Formula  Theory  Remark  Mean bond length [Å]
amorphous Mg54Si46 oxide  ML-r2SCAN+rVV10  a learned potential made the glass  1.860
63.9MgO–21.1B2O3–15P2O5 glass (mol%)  ML-r2SCAN+rVV10  a learned potential made the glass  1.773
Si0.51Sr0.26Zr0.23O1.421N0.212 glass  ML-r2SCAN+rVV10  a learned potential made the glass  2.110
45.9ZrO2–17.6Al2O3–29.4SiO2–7.1HfO2 glass (mol%)  ML-r2SCAN+rVV10  a learned potential made the glass  1.946
amorphous Fe oxynitride with 26% N  ML-r2SCAN+rVV10  a learned potential made the glass  2.101
51SiO2–49ZrO2 glass (mol%)  ML-r2SCAN+rVV10  a learned potential made the glass  1.911
52.6SiO2–23Ta2O5–8.6Al2O3–15.8ZrO2 glass (mol%)  ML-r2SCAN+rVV10  a learned potential made the glass  1.832
amorphous Si45Al24Mg18K13 oxide  ML-r2SCAN+rVV10  a learned potential made the glass  2.013